Surrogate-model predictions

With ML-estimated r2SCAN+rVV10, we obtain for yttrium(0001) on a N-terminated tantalum nitride (0001) (tungsten carbide structure) substrate (remark: this method has passed no lab check, and failed one on pairs that react) a work of separation (WoS) of 6.45 J/m2.